At the ML-r2SCAN with HSE06 band edges level, an O interstitial in PbHfTiSnO6 (No. 160) (in the growth that favours it most) (remark: further charges may be stable) shows a formation energy with Fermi level in mid gap of 1.41 eV.